La₄O₄Se₃ (100) (Amm2) grown on Ge (100) (Fd3̄m) by ML-r2SCAN+rVV10 with HSE06 band edges -> valence band step from Ge to La₄O₄Se₃ -1.57 eV